# Surrogate-model predictions for materials that may not exist

- La3CuSiS7 (P6_3), I at the S position (I_{S}): ML-r2SCAN with HSE06 band edges (remark: further charges may be stable) (0/−1) level relative to the valence band maximum 2.48 eV
- amorphous Si59B27Al10Zr4 oxide: ML-r2SCAN+rVV10 (remark: a learned potential made the glass) mass density (ρ) 2.26 g/cc